Surrogate-model predictions

Compound & Method & Remark & Work of separation [J/m²] \\
\hline
Pmmn Cu3Al(021)/P-3m1 TiSe2(0001) interface & ML-estimated r2SCAN+rVV10 & - & 1 \\
R-3m LiPb(10-11)/R-3 ZnTiO3(10-14) interface & ML-estimated r2SCAN+rVV10 & this method failed a lab check: work of separation & 1.3 \\
I-42d MgSiAs2(100)/Fm-3m Rb2Te(111) interface & ML-estimated r2SCAN+rVV10 & - & 0.7 \\
Cmcm HfTe5(010)/R-3m MgAl2Se4(0001) interface & ML-estimated r2SCAN+rVV10 & this method failed a lab check: work of separation & 0.2 \\
Fd-3m LaNi2(111) on P-4m2 HgCdTe2(100) [zincblende (110)] & ML-estimated r2SCAN+rVV10 & this method failed a lab check: work of separation & 2 \\
Pm-3m Sc3InN(110)/P4/mmm TiAl(101) interface & ML-estimated r2SCAN+rVV10 & - & 2.1 \\
Pm-3m RbGeI3(100) on I4/m Ba2CaWO6(110) & ML-estimated r2SCAN+rVV10 & - & 0.9 \\
Ce(111)/ZrO2(001) (baddeleyite type) interface & ML-estimated r2SCAN+rVV10 & this method failed a lab check: a work of adhesion's change between two substrates & 2.1 \\
R3m MoS2(0001)/I-42m Cu2CdSiTe4(103) interface & ML-estimated r2SCAN+rVV10 & - & 0.3 \\
CuAu(101)/orthorhombic perovskite-type LaScO3(001) interface & ML-estimated r2SCAN+rVV10 & this method failed a lab check: a work of adhesion's change between two substrates & 1.1 \\
R-3 Mo3Te4(01-12)/P63/mmc AuSn(10-10) interface & ML-estimated r2SCAN+rVV10 & - & 0.7 \\
P42/mnm IrO2(110) on Pm-3m CuAu3(100) & ML-estimated r2SCAN+rVV10 & - & 2.2 \\